A fitted model's guesses for possibly hypothetical materials (not simulated directly):

ML-r²SCAN+rVV10 run on amorphous Mo54Hf31Zr15 oxide (remark: a learned potential made the glass) finished: mass per unit volume = 5.97 g/cc
ML-HSE06 run on ordered AgTe₀.₅Se₁.₅(100) surface in Cmc2₁, from the bulk band edges finished: IP = 5.69 eV